A fitted model's guesses.

KPrS2 (#166), (10-14) surface plane by ML-r²SCAN+rVV10 (remark: 4f levels left out) => ionization energy 4.98 eV
K2Pb2Ti2O7 (P-3), (0001) surface by ML-DFT (r2SCAN) => ionization energy 4.86 eV
MgAlTeN (#160), (11-20) surface plane by ML-r²SCAN+rVV10 => ionization energy 4.95 eV
MgIn2GeN4 (#121), (102) surface plane by ML-DFT (r2SCAN) => ionization energy 5.09 eV
AgGa(SO4)2 (#12), (001) surface plane by ML-DFT (r2SCAN) => ionization energy 5.92 eV
Zn2SiSe4 (#121), (101) surface plane by ML-r²SCAN+rVV10 => ionization energy 6.13 eV
RbVF3 (#185), (21-30) surface plane by ML-r²SCAN+U+rVV10 => ionization energy 2.97 eV
In2SiTe (C2/m), (001) surface by ML-DFT (r2SCAN) => ionization energy 4.68 eV
CsSbSeS2 (#36), (010) surface plane by ML-r²SCAN+rVV10 => ionization energy 4.42 eV
ordered In0.125Al0.875As (#107), (100) surface plane by ML-DFT (r2SCAN) => ionization energy 5.55 eV
RbMgBi (#62), (011) surface plane by ML-DFT (r2SCAN) => ionization energy 2.66 eV
Li4GaOsO6 (#5), (001) surface plane by ML-DFT (r2SCAN) => ionization energy 3.48 eV